Cmc2_1 Si2N2O (110)/Pnma Ba3GeO (010) heterojunction / ML-r2SCAN+rVV10 with HSE06 band edges / hole barrier from Si2N2O into Ba3GeO: -3.59 eV
Pnma SrGd2O4 (001)/Fm-3m LiCl (100) heterojunction / ML-r2SCAN+rVV10 with HSE06 band edges (remark: 4f levels left out) / hole barrier from SrGd2O4 into LiCl: 1.19 eV
I-42m Cu2HgSiTe4(001) on R-3m SrZrN2(10-14) / ML-r2SCAN+rVV10 with HSE06 band edges / hole barrier from Cu2HgSiTe4 into SrZrN2: 0.22 eV
Pa-3 ZnSe2 (100)/P-3m1 BaMg2As2 (0001) heterojunction / ML-r2SCAN+rVV10 with HSE06 band edges / hole barrier from ZnSe2 into BaMg2As2: -0.23 eV
Pnnm PtO2 (010)/P6_3mc AlN (11-20) heterojunction, lattice match 2 / ML-r2SCAN+rVV10 with HSE06 band edges / hole barrier from PtO2 into AlN: 0.83 eV
Pm-3m KMgF3(110) on Fd-3m Ge(110) / ML-r2SCAN+rVV10 with HSE06 band edges / hole barrier from KMgF3 into Ge: -6.94 eV
F-43m BP (111)B/Pm-3m SrTiO3 (100) heterojunction / ML-r2SCAN+rVV10 with HSE06 band edges / hole barrier from BP into SrTiO3: 2.51 eV
Fm-3m Li3Sb (100)/P6_3/mmc BaNiO3 (11-20) heterojunction / ML-r2SCAN+rVV10 with HSE06 band edges / hole barrier from Li3Sb into BaNiO3: 2.88 eV
C2/c Lu2SiO5 (11-1)/F-43m BN (110) heterojunction / ML-r2SCAN+rVV10 with HSE06 band edges / hole barrier from Lu2SiO5 into BN: -1.23 eV
P42/mnm MnO2(110) on C2/m Sb2AsS2(20-1) / ML-r2SCAN+rVV10 with HSE06 band edges / hole barrier from MnO2 into Sb2AsS2: -1.58 eV
R3m GeTe (11-20)/I4/m Ba2CaWO6 (001) heterojunction, lattice match 3 / ML-r2SCAN+rVV10 with HSE06 band edges / hole barrier from GeTe into Ba2CaWO6: 3.39 eV
C2/c Nb2O5 (100)/P6_3/mmc MoTe2 (0001) heterojunction / ML-r2SCAN+rVV10 with HSE06 band edges / hole barrier from Nb2O5 into MoTe2: -3.27 eV
P6_3/mmc MoS2 (0001)/Pnma BaSi2O5 (100) heterojunction / ML-r2SCAN+rVV10 with HSE06 band edges / hole barrier from MoS2 into BaSi2O5: 0.51 eV
R-3c ScBO3(10-11) on F-43m GaSb(111)A / ML-r2SCAN+rVV10 with HSE06 band edges / hole barrier from ScBO3 into GaSb: -4.57 eV
Fm-3m MgSe(100) on I41/a SrZnF4(001) / ML-r2SCAN+rVV10 with HSE06 band edges / hole barrier from MgSe into SrZnF4: 4.80 eV
R-3m KNdS2(10-14) on C2/c CaGa4O7(20-1) / ML-r2SCAN+rVV10 with HSE06 band edges (remark: 4f levels left out) / hole barrier from KNdS2 into CaGa4O7: 1.50 eV
Pnma Nd2S3(100) on P42/mnm MgF2(110) / ML-r2SCAN+rVV10 with HSE06 band edges (remark: 4f levels left out) / hole barrier from Nd2S3 into MgF2: 5.05 eV
Pnma Sr3SiO(010) on P63mc AlN(10-10) / ML-r2SCAN+rVV10 with HSE06 band edges / hole barrier from Sr3SiO into AlN: 3.51 eV
F-43m BN (110)/Fm-3m LiI (100) heterojunction / ML-r2SCAN+rVV10 with HSE06 band edges / hole barrier from BN into LiI: -1.92 eV
Pnma Ca2Sn (100)/P6_3/mmc BN (0001) heterojunction, lattice match 2 / ML-r2SCAN+rVV10 with HSE06 band edges / hole barrier from Ca2Sn into BN: 4.81 eV
Pmn2_1 Ag3PS4 (010)/Fd-3m Si (110) heterojunction / ML-r2SCAN+rVV10 with HSE06 band edges / hole barrier from Ag3PS4 into Si: -0.66 eV
R-3m TlSbTe2 (10-14)/Pm-3m CsPbBr3 (110) heterojunction / ML-r2SCAN+rVV10 with HSE06 band edges / hole barrier from TlSbTe2 into CsPbBr3: 0.65 eV
P-4m2 InGaSb2 (001) [zincblende (100)]/Ia-3 Lu2O3 (110) heterojunction / ML-r2SCAN+rVV10 with HSE06 band edges / hole barrier from InGaSb2 into Lu2O3: 3.40 eV
Pnma LaLuO3 (100)/Pm-3m SrMnO3 (100) heterojunction / ML-r2SCAN+rVV10 with HSE06 band edges / hole barrier from LaLuO3 into SrMnO3: -0.09 eV
P42/nmc ZrO2(100) on Fd-3m Bi2Sn2O7(110) / ML-r2SCAN+rVV10 with HSE06 band edges / hole barrier from ZrO2 into Bi2Sn2O7: -0.34 eV
P-3m1 SrMg2As2(10-11) on Fm-3m PbS(111) / ML-r2SCAN+rVV10 with HSE06 band edges / hole barrier from SrMg2As2 into PbS: 0.04 eV
P4/nmm LaCuOS(101) on P-3m1 CaZn2P2(0001) / ML-r2SCAN+rVV10 with HSE06 band edges / hole barrier from LaCuOS into CaZn2P2: -0.66 eV
F-43m GaN (110)/Fm-3m Na2S (110) heterojunction / ML-r2SCAN+rVV10 with HSE06 band edges / hole barrier from GaN into Na2S: 0.42 eV
P3_121 AlPO4 (0001)/I-42d AgAlS2 (103) heterojunction / ML-r2SCAN+rVV10 with HSE06 band edges / hole barrier from AlPO4 into AgAlS2: -2.88 eV
F-43m LiAlGe (110)/Fd-3m Ge (110) heterojunction, lattice match 2 / ML-r2SCAN+rVV10 with HSE06 band edges / hole barrier from LiAlGe into Ge: 0.05 eV
4H SiC (11-20)/P-43m Cu3VSe4 (110) heterojunction / ML-r2SCAN+rVV10 with HSE06 band edges / hole barrier from SiC into Cu3VSe4: -0.52 eV
P-4m2 InGaSb2(112) [zincblende (110)] on Pmmm KAuO2(010) / ML-r2SCAN+rVV10 with HSE06 band edges / hole barrier from InGaSb2 into KAuO2: 0.61 eV